Values estimated by a neural network for known or invented materials (not first-principles results):

* Zn$_{6}$Hg$_{4}$Te$_{5}$Se$_{3}$S$_{2}$(001) surface (Fmmm, orthorhombic): ML-r2SCAN surface energy 0.24 J/m²
* BaCoGa$_{6}$ (R-3, rhombohedral): ML-r2SCAN resistivity at 300 K 45.9 μΩ cm